Please note that all values here are machine-learned estimates of the indicated method's results, not actual calculations or measurements. Some random noise has been added.

For RuAl(110) on CrB-type NbB(111) with S at 11.3 atoms per nm² between them (remark: not checked against measurements), the relaxed separation energy per unit area expected from ML-r2SCAN is about 1.35 J/m2.
Question: For Ru(0001)/CdF2(111) (fluorite structure) with S at a dose of 2.3e14 cm^-2 between film and substrate (remark: not checked against measurements), what is the relaxed work of separation in ML-r2SCAN? Answer: about 0.4 J/m².
The work of separation after relaxation obtained with ML-r2SCAN+rVV10 for Ir(111) on Sr-ended SrHfO3(010) (orthorhombic perovskite structure) with H at an areal density of 14.0 nm^-2 where the two meet (remark: this method failed a lab check: a work of adhesion's change between two substrates) is 1.25 J/m2.
Result for a film of Pb(001) on Pd2Si(10-11) (Fe2P structure) with 1.3e15 atoms/cm² of S at the interface (remark: this method has passed no lab check, and failed one on pairs that react), ML-r2SCAN+rVV10 level, relaxed separation work: 1.4 J/m2.
ML-r2SCAN+rVV10 puts the work of separation after relaxation for a layer of Tl(0001) on a substrate of B-ended aluminium diboride-type TaB2(0001) with F at 1.43 monolayer coverage sandwiched between them (remark: this method has passed no lab check, and failed one on pairs that react) at about 0.23 J/m².
In ML-r2SCAN+rVV10, the relaxed work of separation (cost per unit area of detaching the film, with the impurity on the more favourable face) associated with Pt(001) deposited over Al at an areal density of 7.7 nm^-2 on TeO2(101) (paratellurite structure) (remark: this method failed a lab check: a work of adhesion's change between two substrates) is 3.02 J/m2.
Our ML-r2SCAN estimate of the relaxed work of separation (impurity left on the energetically preferred surface) for Cu(111) on Sc-ended ScB2(0001) (aluminium diboride structure) with Cl at a coverage of 1/4 ML between them (remark: not checked against measurements) is 0.7 J/m2.
For the Cr(110)-on-wurtzite-type ZnO(10-10) interface carrying 3.0e14 atoms/cm² of Cl (remark: this method failed a lab check: a work of adhesion's change between two substrates), we find the ML-r2SCAN+rVV10 relaxed separation energy per unit area to be 0.8 J/m2.
For reference, the ML-r2SCAN work of adhesion (energy per area to part the interface into relaxed surfaces, leaving the impurity where the energy is lower) for the interface between W(110) and Si-ended CoSi(111) (FeSi structure) containing an amount of S equivalent to 0.57 ML (remark: not checked against measurements) is 1.4 J/m2.
Note that the ML-r2SCAN+rVV10 separation energy per unit area (after relaxation, impurity kept on the side that minimizes the energy) for an interface holding an amount of B equivalent to 1/4 ML between Pd(111) and wurtzite-type ZnO(10-10) (remark: this method failed a lab check: a work of adhesion's change between two substrates) is 2.49 J/m².
For a layer of Pd(001) on a substrate of rutile-type SnO2(101) with C at an areal density of 3.7 nm^-2 sandwiched between them (remark: this method failed a lab check: a work of adhesion's change between two substrates), the ML-r2SCAN+rVV10 relaxed separation work (lower of the values for leaving the impurity on the film or on the substrate) is about 1.5 J/m².
Evaluating the relaxed separation energy per unit area for Ru(0001) deposited over F at 10.0 atoms per nm² on rock salt-type NbC(001) (remark: not checked against measurements) with ML-r2SCAN gives 1.1 J/m2.
Turning to Al3Sc(111) deposited over 8.0 atoms of C per square nanometre on CrB-type NbB(010) (remark: this method has passed no lab check, and failed one on pairs that react), the ML-r2SCAN+rVV10 interfacial work of separation (both surfaces relaxed, impurity retained by the one that binds it more strongly) amounts to 3.0 J/m2.
The entry for the interface between Ag(111) and Ti-ended 211 MAX-type Ti2SC(0001) containing a sheet density of 9.7e14 Cl atoms per cm² (remark: this method has passed no lab check, and failed one on pairs that react) records the ML-r2SCAN+rVV10 relaxed interfacial work of separation as 0.45 J/m2.
